Q: What does ML-r2SCAN+rVV10 give for barium diselenide (BaSe2) (#20)?
A: The cohesive energy is 4.15 eV/atom.

Q: What does ML-r²SCAN give for Mo3N6Zr2 (#193)?
A: The cohesive energy is 6.20 eV/atom.

Q: What does ML-r2SCAN+rVV10 give for IrLa4Po3 (#13)?
A: The cohesive energy is 5.33 eV/atom.

Task: estimate the ML-r²SCAN result for MgTiAl2 (P4/mmm).
Answer: cohesive energy 3.65 eV/atom